These calculated values have been blurred a little, so none is exact.

Property: energy of segregation per defect; system: a Σ19(331) grain boundary in Rh with substitutional P at the tight site; approximate r2SCAN (Ansatz, on a learned potential's structure, mesh ang: 32) value: about -0.44 eV.
In approximate r2SCAN meta-GGA, the energy of segregation per defect associated with a Σ27(115) grain boundary in Cu with S for its tight atom, in a 2-fold cell is about -0.9 eV.
Applied to a (11-21) grain boundary in Ru with S for its roomy atom, approximate r2SCAN meta-GGA gives the energy of segregation per defect as -2.1 eV.
With exchange and correlation described by approximate HSE06 (Ansatz, on a learned potential's structure, coarse mesh), the energy of segregation per defect for Mo Σ11(332) with S_i at GB site 2 is about -2.64 eV.
The approximate r2SCAN (Ansatz, on a learned potential's structure, coarse mesh, spin orbit: True) number for the energy of segregation per defect of a Σ5(100) twist grain boundary in W with N at interstitial site 2 is -3.0 eV.
In approximate LDA (Quantum ESPRESSO, on a learned potential's structure, mesh ang: 32), the energy of segregation per defect associated with the Ru(10-13) GB with S_Ru at the expanded site is about -0.95 eV.
The table lists the approximate r2SCAN (VASP, on a learned potential's structure, coarse mesh) energy of segregation per defect for the Ru(20-21) GB with O_i at site 1 and O_i at site 2 as about -1.9 eV.
Our approximate r2SCAN meta-GGA estimate of the energy of segregation per defect for a Σ3(112) grain boundary in Ir with B at interstitial site 1 is -1.22 eV.
Q: What is the approximate r2SCAN meta-GGA energy of segregation per defect for a (11-24) grain boundary in Ru with C for its tight atom? A: about -1.15 eV.
Approximate HSE06 (Ansatz, on a learned potential's structure, mesh ang: 24) predicts the energy of segregation per defect for a Σ27(115) grain boundary in Ir, second form, with H for its tight atom to be -0.31 eV.
System: the Σ19(331) Rh GB (variant 2, supercell ×3) with H_i at site 2 and O_Rh at the tight site; functional: approximate r2SCAN (Ansatz, on a learned potential's structure, coarse mesh); energy of segregation per defect: -0.39 eV.
We report the approximate r2SCAN (Ansatz, on a learned potential's structure, grain ang: 16, mesh ang: 50, relaxed ang: 10) energy of segregation per defect for the Ru (10-12) GB with V_Ru (loose site) as about -0.49 eV.
Within approximate r2SCAN (VASP, mesh ang: 32), the energy of segregation per defect for a Σ27(115) grain boundary in Co with H at interstitial sites 1 and 3 and substitutional Si at the tight site comes to about -0.3 eV.
In the case of a (10-11) grain boundary in Ru with C in hole 1, in a 2-fold cell, the energy of segregation per defect from approximate r2SCAN (VASP, on a learned potential's structure, coarse mesh) is -0.6 eV.
System: a Σ13(510) copper grain boundary containing a monovacancy at the compressed site, O substituted at the spacious site and one C atom in interstitial void 1; functional: approximate HSE06 (Ansatz, on a learned potential's structure, coarse mesh); energy of segregation per defect: about -1.3 eV.
